# Learned estimates of DFT results for real and hypothetical materials (not calculations)

Compound; Space group; System; Method; Median lifetime (heat carriers) [ps]
Ba2La2O5; Pbam; at 300 K; ML-r2SCAN; 2.90
Al₄CaCr₄O₁₆Sr₃; #2; 300 K; ML-r2SCAN; 10.9
GaMnNd₃S₇; #173; 300 K; ML-r2SCAN; 15.8
BaCo(SeO4)2; P-1; at 300 K; ML-r2SCAN; 2.78
RaS₃V; #9; 300 K; ML-r2SCAN; 6.9
calcium dioxide (CaO₂); #15; 300 K; ML-r2SCAN; 3.84
Rb4ZnSb2; I212121; at 300 K; ML-r²SCAN+rVV10; 7.8
Bi₄Nb₃O₁₆P; #11; 300 K; ML-r²SCAN+U; 1.99
calcium magnesium dioxide (CaMgO₂); #62; 300 K; ML-r2SCAN; 2.15
Na7LiDy8O16; P21/c; at 300 K; ML-r2SCAN; 9.8
InLa₂PS₅Se₂; #143; 300 K; ML-r²SCAN+rVV10; 10.8
Ga₂O₁₅Si₂Sr₂Te₂; #11; 300 K; ML-r2SCAN; 8.7
barite-type barium selenate; -; 300 K; ML-r2SCAN; 1.96
C₂H₆O₆Sr; #19; 300 K; ML-r2SCAN; 3.62
strontium sulphate (SrSO₄); #62; 300 K; ML-r2SCAN; 1.59
GaO₅SSi₂Y; #29; 300 K; ML-r²SCAN+rVV10; 3.62
Na₂O₁₂SbTi₄Y; #7; 300 K; ML-r2SCAN; 3.35
S₄Sr₅Te; #139; 300 K; ML-r2SCAN; 13.6
AlAs₃Ca₃; #62; 300 K; ML-r2SCAN; 7.4
BLiNa₂Se₃; #59; 300 K; ML-r2SCAN; 4.2
As₇B₃Cs₂Pa₂; #10; 300 K; ML-r2SCAN; 10.6
Lu₄O₁₂Zr₃; #1; 300 K; ML-r2SCAN; 13.0
Rb₂Se₃; #36; 300 K; ML-r²SCAN+rVV10; 7.2
Ge₃O₈Ti; #121; 300 K; ML-r2SCAN; 7.6
Mg₈PbS₁₆; #164; 300 K; ML-r²SCAN+rVV10; 6.0
NiHgSeS; P2/m; at 300 K; ML-r²SCAN+rVV10; 4.8
Sr6TeSe5; C2/m; at 300 K; ML-r²SCAN+rVV10; 16.5
F₆In₂Zn; #2; 300 K; ML-r²SCAN+U; 4.02
BaRaS₂; #62; 300 K; ML-r²SCAN+rVV10; 15.0
stannous chlorofluoride (SnClF); #62; 300 K; ML-r2SCAN; 3.15
BaAgTeF; R-3m; at 300 K; ML-r2SCAN; 6.6
Cs₂FeO₆Zn; #1; 300 K; ML-r²SCAN+U; 6.6